Approximate values from a learned model for real and hypothetical materials

When the Zn(Gd) defect in Gd6SeO12 [R-3, no. 148] is calculated with ML-DD-RSH-CAM (remark: further charges may be stable), the transition level above valence band (+1/0) is 1.33 eV.
We ran ML-r²SCAN on a neutral Hf vacancy in HfPtGe [Pnma] (Hf-rich) and found that its defect formation energy is 3.06 eV.
When Ga3Sb2 [Fm-3m, no. 225] is calculated with ML-r2SCAN+rVV10, the plasma frequency is 7.57 eV.
When PtPd2CuO6(112) [Cmmm, no. 65] is calculated with ML-r²SCAN, the work function is 5.92 eV.
When VMoLa2S6 [P21/c, no. 14] is calculated with ML-r²SCAN, the bulk modulus is 83 GPa.
We ran ML-r2SCAN+rVV10 on Bi3In5O [I4/mcm, no. 140] and found that its estimated band gap is 0.00 eV.
When Ti3Fe2In3 [P2221] is calculated with ML-r²SCAN, the plasma frequency is 2.44 eV.
We ran ML-r2SCAN with HSE06's shift on amorphous B37Ge26Te37 (remark: a learned potential made the glass; this method failed a lab check) and found that its estimated Tauc gap is 0.95 eV.
We ran an ML model of a learned potential on glassy Si–Sb–Te–Se (10 at.% Si, 29 at.% Sb, 42 at.% Te and 19 at.% Se) and found that its density is 5.13 g/cm³.
We ran ML-r²SCAN on Be12MgC5N2 [P-3m1, no. 164] and found that its mean lattice thermal conductivity with one isotope of each element at 300 K by the Boltzmann equation in r2SCAN is 32.4 W/(m K).
When glassy silicon titanium lanthanum aluminum oxide (Ti/(Si+Ti+La+Al) = 0.33, La/(Si+Ti+La+Al) = 0.23, Al/(Si+Ti+La+Al) = 0.08) is calculated with ML-r²SCAN (remark: a learned potential made the glass), the formation energy is -3.19 eV/atom.
We ran ML-r²SCAN on a neutral Ga vacancy in MgAu7Ga2Bi2 [C2/m] (Ga-rich) and found that its defect formation energy is 0.85 eV.
We ran ML-HSE on ZnY2BaS5(110) [I4/mcm, no. 140] (from the bulk band edges) and found that its ionization energy is 5.43 eV.
When tarapacaite (CrK2O4) is calculated with ML-r²SCAN, the electronic permittivity by r2SCAN is 2.73.
We ran ML-r2SCAN with HSE06's shift on glassy Ge–Te–Se (12 at.% Ge, 36 at.% Te and 52 at.% Se) (remark: a learned potential made the glass; this method failed a lab check) and found that its estimated Tauc gap is 0.97 eV.
We ran ML-r²SCAN on C14 Laves phase Mg2Ba(10-10) and found that its work function is 2.33 eV.
When PtCoGe2 [P21/m, no. 11] is calculated with ML-r²SCAN, the bulk modulus is 161 GPa.
We ran an ML model of the study of a defect (r2SCAN, against HSE06's band edges) on the H(i) defect in Zr2Ac2O7 [P42/m, no. 84] (remark: further charges may be stable) and found that its defect's formation energy in mid-gap, under the growth that favours it is 0.62 eV.
When Tc in contact with a-ZrO2 is calculated with ML-r²SCAN (remark: a learned potential made the glass), the unrelaxed work of separation is 2.80 J/m².
We ran ML-r2SCAN+rVV10 on ZnSe5S2O [Cm, no. 8] and found that its mean electron mass is 0.71 m_e.
When fcc Au(111)/tetragonal GeO2(100), coincidence cell 2 is calculated with ML-r2SCAN+rVV10 with HSE06 band edges (remark: this method failed a lab check), the electron barrier is -0.15 eV.
When glassy hafnium silicon gallium oxide (Si/(Hf+Si+Ga) = 0.26, Ga/(Hf+Si+Ga) = 0.13) is calculated with ML-r2SCAN+rVV10 (remark: a learned potential made the glass), the formation energy is -3.31 eV/atom.
We ran ML-HSE on CsAuSe2 [P4/mbm] and found that its estimated band gap is 1.72 eV.
We ran ML-r2SCAN+rVV10 with HSE06 band edges on cubic LaMg(100)/zircon-type NbBO4(110) (remark: this method failed a lab check) and found that its electron barrier is 0.47 eV.
We ran ML-r²SCAN on the Ti_Zr + Zr_Ti antisite pair in Ti5ZrN5 [P1, no. 1] (charge: 0) and found that its energy to exchange two nearby atoms is -0.20 eV.
When Fd-3m HfW2(110) on P63/mmc WS2(0001) is calculated with ML-r2SCAN+rVV10 (remark: this method failed a lab check), the work of separation is 1.73 J/m².
We ran ML-HSE06+SOC on a GaAs1−xSbx (x = 0.875)/InxGa1−xP (x = 0.75) heterostructure (substrate: GaP0.4375Sb0.5625(001)) (remark: this method failed a lab check) and found that its electron barrier from the first layer into the second is -0.37 eV.
When InRh4Zr2Ge3 [P-4m2, no. 115] is calculated with ML-r²SCAN, the bulk modulus is 169 GPa.
We ran ML-HSE06+SOC on Al0.125Ga0.875As0.5625Sb0.4375/In0.8125Ga0.1875As0.75P0.25 on InP(001) (remark: this method failed a lab check) and found that its electron barrier from the first layer into the second is -0.54 eV.
We ran ML-HSE06+SOC on an AlxGa1−xP (x = 0.0625)/InxAl1−xP (x = 0.25) heterostructure (substrate: GaAs(001)) (remark: this method failed a lab check) and found that its hole barrier from the first layer into the second is 0.50 eV.
We ran ML-r2SCAN+rVV10 on LuLi3Br6 [C2, no. 5] and found that its hole mass is 1.94 m_e.
We ran ML-r2SCAN+rVV10 with HSE06 band edges on a triclinic HfZrO4(110) [baddeleyite (110)]/tetragonal CuGaS2(110) heterostructure and found that its valence offset (film less substrate) is -2.58 eV.